{"formula": "β-Al1.5In0.25Ga0.25O3/β-Al0.5In0.25Ga1.25O3 heterostructure, (001) orientation, at the in-plane lattice constant of β-AlGaO3", "xc": "an ML model of a dielectric-dependent hybrid+SOC", "remark": "this method failed a lab check", "Ev(β-Al1.5In0.25Ga0.25O3) - Ev(β-Al0.5In0.25Ga1.25O3) [eV]": -0.36}
{"formula": "P-3m1 ZrS2(0001)/P3_121 Se(10-10) interface, coincidence cell 2", "xc": "ML-r2SCAN+rVV10", "remark": "this method failed a lab check", "work of separation per unit area [J/m2]": 0.22}
{"formula": "Zr2Co on a Si(111) substrate", "xc": "ML-r2SCAN with HSE06 band edges", "remark": "this method failed a lab check", "n-type Schottky barrier height [eV]": 0.32}
{"formula": "rhombohedral Ir6Ba3RbO19", "sg": "R3, rhombohedral", "case": "neutral V_Rb, under rubidium-rich conditions", "xc": "ML-DFT (r2SCAN)", "ΔEf [eV]": 4.27}
{"formula": "P4mm BaTiO3(100) with a R-3m BaTiF6(11-20) overlayer", "xc": "ML-r2SCAN+rVV10 with HSE06 band edges", "Ev(BaTiF6) - Ev(BaTiO3) [eV]": -3.21}
{"formula": "tetragonal CdMg3Se4", "sg": "P-4m2, tetragonal", "xc": "ML-DFT (r2SCAN)", "ε_elec from r2SCAN": 4.67}
{"formula": "hexagonal Zr13Si5BC4", "sg": "P6_3/mcm, hexagonal", "case": "(11-22)-oriented surface", "xc": "ML-DFT (r2SCAN)", "work function Φ [eV]": 3.53}
{"formula": "I-42d MgGeP2(001) on P63/mmc WSe2(0001), fit 2", "xc": "ML-r2SCAN+rVV10", "remark": "this method failed a lab check", "work of separation per unit area [J/m2]": 0.29}
{"formula": "orthorhombic La2SbTe2", "sg": "Ibam, orthorhombic", "xc": "ML-r2SCAN+rVV10", "estimated E_gap [eV]": 0.00}
{"formula": "cubic BaGeP2", "sg": "P-43m, cubic", "xc": "ML-r2SCAN+rVV10", "remark": "without LO-TO splitting", "highest optical phonon frequency at Γ [cm-1]": 373}
{"formula": "Pt7Ba", "sg": "Fm-3m", "case": "neutral Ba vacancy, Ba-rich", "xc": "ML-DFT (r2SCAN)", "ΔEf [eV]": 2.83}
{"formula": "amorphous La59Si29Ta12 oxynitride with 14% N", "xc": "an ML model of a learned potential", "mass per unit volume [g cm⁻³]": 5.69}
{"formula": "a-Si0.77Al0.18Mg0.05O1.86", "xc": "ML-hybrid DFT (HSE06)", "remark": "a learned potential made the glass", "estimated energy gap including band tails [eV]": 5.97}
{"formula": "amorphous SiO2/HfO2 with an oxide layer of 75% Tb and 25% Pa", "xc": "ML-DFT (r2SCAN)", "remark": "a learned potential made the glass; this method failed a lab check; the HfO2 is largely crystalline", "Vt shift [V]": -0.275}
{"formula": "a-Zr0.46Ta0.42Ti0.12O2.21", "xc": "ML-r2SCAN+rVV10", "remark": "a learned potential made the glass", "modulus of elasticity in tension [GPa]": 114}
{"formula": "tetragonal MoSrO4", "sg": "I4_1/a, tetragonal", "xc": "ML-hybrid DFT (HSE06)", "ε∞": 3.37}
{"formula": "Zr2(CN2)N2", "sg": "P-3m1", "xc": "ML-DFT (r2SCAN)", "effective mass of holes [m_e]": 1.17}
{"formula": "hexagonal AgNdRaSb4Te9", "sg": "P6_3/mmc, hexagonal", "xc": "ML-r2SCAN+rVV10", "static dielectric constant": 66}
{"formula": "Al0.5625Ga0.4375As0.9375P0.0625/InGaAs (25% In) heterostructure, (001) orientation, at the in-plane lattice constant of GaAs", "xc": "ML-HSE06+SOC", "remark": "this method failed a lab check", "Ev(Al0.5625Ga0.4375As0.9375P0.0625) - Ev(In0.25Ga0.75As) [eV]": -0.45}
{"formula": "orthorhombic Fe2O3", "sg": "Imm2, orthorhombic", "case": "(100)-oriented surface", "xc": "ML-DFT (r2SCAN)", "IP [eV]": 6.03}
{"formula": "R3c ZnSnO3(11-20)/Fm-3m ZrO2(111) interface", "xc": "ML-r2SCAN+rVV10", "remark": "this method failed a lab check", "work of separation per unit area [J/m2]": 2.32}
{"formula": "monoclinic Rh2Ni2AlScLa4O15", "sg": "P2_1/c, monoclinic", "xc": "ML-DFT (r2SCAN)", "remark": "without LO-TO splitting", "highest optical phonon frequency at Γ [cm-1]": 688}
{"formula": "orthorhombic Sc2S3", "sg": "Fddd, orthorhombic", "case": "Ag_i", "xc": "ML-hybrid DFT (HSE06)", "remark": "further charges may be stable", "(+/0) level relative to the valence band maximum [eV]": 1.94}
{"formula": "amorphous Ni57Si33Ca10", "xc": "ML-DFT (r2SCAN)", "remark": "a learned potential made the glass; the modulus is about 15% above a fully relaxed glass's", "modulus of elasticity in tension [GPa]": 112}